Estimates, from a fitted model

# ML-estimated bandgap [eV]; ML-estimated bulk modulus K [GPa]
Tl2As2CeS7 is 1.8, 27.0
Ba0.8Sr0.2CeCuS3 is 1.8, 56
GdCuSO is 2.9, 100
Pd0.95Rh0.05IrF7 is 1.3, 24.6
Te3Bi1.1Sb0.9 is 0.15, 38.5
WS0.55Se1.45 is 1.7, 55
Sc3La5O12 is 5.8, 153
Zn0.6Hg0.4Se is 1.0, 58